Surrogate-model predictions

When the first-neighbour pair formed by K at a site normally held by Si and the Ti_Si substitutional defect in 4H-SiC is calculated with surrogate HSE06, the pair binding energy for a Fermi level at the valence band's top is 0.28 eV. When the nearest-neighbour pair of the Na-on-Hf substitution and substitutional K on the Hf site in monoclinic HfO2 is calculated with surrogate HSE06, the binding energy (positive if they attract) (K_Hf(-3) + Na_Hf(-3) → K_Hf–Na_Hf(-6)) is -1.32 eV. We ran ML-predicted HSE06 on interstitial Cl next to interstitial K in wurtzite GaN and found that its complex binding energy, Cl_i(0) + K_i(+1) → Cl_i–K_i(+1) is 0.35 eV.